Neural-network predictions.

* Sn5S2I6 in C2/m: ML-r2SCAN+rVV10 heat of formation -0.50 eV atom⁻¹